These calculated values have been blurred a little, so none is exact

α-Al2O3, Zn on Al's site next to a vacancy of Al by approximate HSE06 (remark: Zn_Al–v_Al can rearrange into a lower defect) => -1/-2 transition level relative to the CBM (downward) 6.17 eV
monoclinic ZrO2 (space group P21/c), nearest-neighbor pair of Y on the Zr site and a Ti_Zr substitution by approximate HSE06 (remark: the host may rearrange around Ti_Zr–Y_Zr(+1)) => binding energy (positive if they attract) (Ti_Zr(+1) + Y_Zr(0) → Ti_Zr–Y_Zr(+1)) 0.51 eV
HfO2 (space group Pca21), nearest-neighbour configuration of a vacancy on the O sublattice and one F atom in place of a host O atom by approximate HSE06 => thermodynamic +2/+1 level above the valence band 3.26 eV
alpha-quartz SiO2, C-on-Si substitution and F at an interstitial site side by side by approximate HSE06 (remark: C_Si–F_i(+1) can rearrange into a lower defect; C_Si–F_i can rearrange into a lower defect; F_i(+1) can rearrange into a lower defect; F_i can rearrange into a lower defect) => energy released by the reaction C_Si(0) + F_i(+1) → C_Si–F_i(+1) 2.28 eV
silicon, Pt in place of one Si atom paired with Sn in place of one Si atom by approximate HSE06 => transition level above valence band (+1/0) 0.52 eV